Estimated by a model fitted to DFT

Formula, Case, Method, Binding energy (positive if they attract) (Fermi level at mid-gap) [eV]
3C-SiC, phosphorus–tungsten defect pair (P_Si–W_Si), ML-estimated hybrid DFT (HSE06), -0.54